{"compound": "KSn", "space_group": "I41/acd", "method": "ML-DFT (r2SCAN)", "average electron effective mass [m_e]": 0.51}
{"compound": "Cs3KMn2Cl8", "space_group": "P-3m1, trigonal", "method": "ML-r²SCAN+U+rVV10", "average electron effective mass [m_e]": 0.49}
{"compound": "Ce4P2H4S9", "space_group": "Pmm2, orthorhombic", "method": "ML-DFT (r2SCAN)", "average electron effective mass [m_e]": 19.5}
{"compound": "Ho4Mo3PdBr4O16", "space_group": "P-1", "method": "ML-DFT (r2SCAN)", "average electron effective mass [m_e]": 5.1}